Estimated by a model fitted to DFT

Within ML-predicted r²SCAN+rVV10, Fm-3m ScSb(100) on Pnnm RuSb2(101) (remark: this method failed a lab check: work of separation) is found to have a work of separation W_sep of 1.34 J m⁻².
NbGe2 (10-10) covered by ScAl3 (110) was studied in ML-predicted r²SCAN+rVV10, where its work of separation W_sep equals 2.96 J m⁻².
Pt2Te3 (0001) covered by Ti8C5 (0001) was studied in ML-predicted r²SCAN+rVV10, where its work of separation W_sep equals 2.56 J m⁻².
Cmcm YGe(010) on Cmcm Zr3AlN(001) was studied in ML-predicted r²SCAN+rVV10, where its work of separation W_sep equals 2.59 J m⁻².
Ia-3 La2O3(110) on P-3m1 BaMg2Bi2(10-11) was studied in ML-predicted r²SCAN+rVV10, where its work of separation W_sep equals 1 J m⁻².
YSi (010) covered by Ta (110) was studied in ML-predicted r²SCAN+rVV10, where its work of separation W_sep equals 2.53 J m⁻².
Within ML-predicted r²SCAN+rVV10, GdVO4 (100) covered by Sr (0001) (remark: this method failed a lab check: work of separation) is found to have a work of separation W_sep of 1.83 J m⁻².
Within ML-predicted r²SCAN+rVV10, ZrGe (001) covered by LiPd (0001) is found to have a work of separation W_sep of 2.61 J m⁻².